ML estimates for real and hypothetical materials (not simulated directly):

PtZr2HfO8 (P3m1), V_O defect by an ML model of the study of a defect (r2SCAN, against HSE06's band edges) (remark: further charges may be stable) => formation energy of the defect with the Fermi level at mid-gap, under growth conditions that favour it 2.3 eV
(101)-oriented K8RbCl surface (I4/mmm) by ML-r2SCAN+rVV10 => surface energy 0.2 J m-2
amorphous SiO2/HfO2 interface modified by an oxide layer of 75 at.% Pa and 25 at.% Ho on a cation basis by ML-r²SCAN (remark: a learned potential made the glass; this method failed a lab check; the HfO2 is largely crystalline) => Vt shift -0.15 V
AlNiBi2O6 (R3) by ML-HSE06 => estimated band gap 0.7 eV
SnKSb (P6_3mc), V_Sn defect by ML-r2SCAN with HSE06 band edges (remark: further charges may be stable) => acceptor level (-/0) above Ev 0.1 eV
GaAs0.375Sb0.625/In0.75Al0.25As0.4375P0.5625 on InP(001) by ML-HSE06+SOC (remark: this method failed a lab check) => valence band offset (GaAs0.375Sb0.625 relative to In0.75Al0.25As0.4375P0.5625) 0.9 eV
(10-14)-oriented SrZr4P6O24 surface (R-3), from the bulk band edges by ML-r²SCAN => ionisation energy 7.5 eV
Zn0.17In0.15Te0.68 glass by ML-r2SCAN with HSE06's shift (remark: a learned potential made the glass; this method failed a lab check) => estimated optical band gap Eg from the Tauc plot 0.9 eV
Sr2Sb2S5 (P2_1/c) by ML-r2SCAN+rVV10 => shear modulus μ 19 GPa
CoMnLuSi2 (P4/nmm) by ML-r²SCAN => shear modulus μ 88 GPa
Cd(0001)/WO3(001) interface by ML-r2SCAN+rVV10 (remark: this method failed a lab check) => interfacial work of separation 0.6 J m-2
crystalline Ir3Ni deposited on a-Al2O3 by ML-r²SCAN (remark: a learned potential made the glass) => unrelaxed W_sep 1.3 J m-2
single-layer antimonene contacted by Pb(100) by ML-r2SCAN+rVV10 => unrelaxed work of adhesion 0.4 J m-2
Y2Cu2SeS3 (C2) by ML-r2SCANh => ε(0) 14
Fm-3m Co2MnSi(110) on R-3m BaTiF6(11-20) by ML-r2SCAN+rVV10 with HSE06 band edges (remark: this method failed a lab check) => n-type Schottky barrier 0.6 eV
Au(111) on a CsF(100) substrate by ML-r2SCAN+rVV10 (remark: this method failed a lab check) => interfacial work of separation 0.4 J m-2